Surrogate-model predictions

tetragonal Th2N2Te (101) with a tetragonal Zr2Si (101) overlayer by ML-predicted r2SCAN+rVV10 (remark: this method failed a lab check: work of separation) → work of separation W_sep 1.41 J/m^2
rhombohedral Bi4Se3 (0001) with a hexagonal Hf (0001) overlayer by ML-predicted r2SCAN+rVV10 → work of separation W_sep 2.99 J/m^2
hexagonal Hf5Al3N (0001) with a H-phase Ti2AlN (0001) overlayer by ML-predicted r2SCAN+rVV10 → work of separation W_sep 4.29 J/m^2
orthorhombic Ca2SnO4 (010) with a hexagonal BN (0001) overlayer by ML-predicted r2SCAN+rVV10 → work of separation W_sep 0.67 J/m^2
cubic MgS (100) with a rhombohedral perovskite CsGeI3 (11-20) overlayer by ML-predicted r2SCAN+rVV10 → work of separation W_sep 0.2 J/m^2
La (001) bonded to ζ-Fe2N-type Mo2C (111) by ML-predicted r2SCAN+rVV10 (remark: this method has passed no lab check, and failed one on pairs that react) → work of separation W_sep 3.08 J/m^2
tetragonal CoSn2 (101) with a MgCu2-type YNi2 (111) overlayer by ML-predicted r2SCAN+rVV10 → work of separation W_sep 2.83 J/m^2
D019 Ti3Al (20-21) with an orthorhombic IrGe (001) overlayer by ML-predicted r2SCAN+rVV10 → work of separation W_sep 3.93 J/m^2
orthorhombic SiS2 (100) with a monoclinic MoO2 (010) overlayer by ML-predicted r2SCAN+rVV10 (remark: this method failed a lab check: work of separation) → work of separation W_sep 0.28 J/m^2
rhombohedral Ca2AsI (10-11) with a body-centered cubic W (111) overlayer by ML-predicted r2SCAN+rVV10 (remark: this method failed a lab check: work of separation) → work of separation W_sep 1.51 J/m^2
hexagonal MoS2 (0001) with a rhombohedral Ba2PCl (01-12) overlayer by ML-predicted r2SCAN+rVV10 → work of separation W_sep 0.41 J/m^2
cubic Laves phase MgCu2 (111) with a tetragonal NbPd3 (112) overlayer by ML-predicted r2SCAN+rVV10 → work of separation W_sep 3.61 J/m^2